Neural-network predictions for known or invented materials.

1. Ga5 Li1 S8 (F-43m, no. 216): ML-DD-r²SCANH with spin-orbit coupling DD-r2SCANH minimum direct gap minus fundamental gap 0.059 eV
2. Hf1 O6 Pb2 Si1 (I4mm, no. 107): ML-DD-r²SCANH with spin-orbit coupling DD-r2SCANH minimum direct gap minus fundamental gap 0.204 eV
3. ordered K0.5Rb0.5BiO2 (I41cd, no. 110): ML-DD-r²SCANH with spin-orbit coupling DD-r2SCANH minimum direct gap minus fundamental gap 0.005 eV
4. Ag2 Al2 O3 S1 (C2, no. 5): ML-DD-r²SCANH with spin-orbit coupling DD-r2SCANH minimum direct gap minus fundamental gap 0.153 eV